| crystal | symmetry | method | vibrational zero-point energy [meV atom⁻¹] |
|---|---|---|---|
| Ti$_{4}$ZnC$_{3}$ (titanium zinc carbide) | P6$_{3}$/mmc | ML-r2SCAN | 71.2 |
| Y2Ag2SeS3 | Pm | ML-r2SCAN | 28.2 |
| CCo2 | Fd-3m | ML-r2SCAN | 65.6 |
| KNiBr$_{3}$ (potassium nickel bromide) | P6$_{3}$/mmc | ML-r²SCAN+U+rVV10 | 20.7 |
| La$_{3}$NO$_{7}$ | R3 | ML-r2SCAN | 68.5 |
| Sc$_{2}$CoMnO$_{6}$ (scandium cobalt manganese oxide) | P2$_{1}$/c | ML-r²SCAN+U | 70.2 |
| Al$_{2}$Se$_{5}$ (aluminum selenide) | I4/m | ML-r²SCAN+rVV10 | 34.1 |
| Mn$_{2}$HfTe$_{6}$ (manganese hafnium telluride) | C2/m | ML-r²SCAN+rVV10 | 21.4 |
| VCrAgH$_{8}$Pb | C2/c | ML-r²SCAN+U+rVV10 | 147 |
| KCoMn$_{2}$O$_{6}$ (potassium cobalt manganese oxide) | P$\bar{1}$ | ML-r2SCAN | 74.6 |
| BaTaNbBi$_{2}$O$_{9}$ | Cmc2$_{1}$ | ML-r2SCAN | 57.2 |
| FrRb$_{3}$AsP$_{3}$Br$_{4}$F$_{12}$ | P1 | ML-r2SCAN | 49.3 |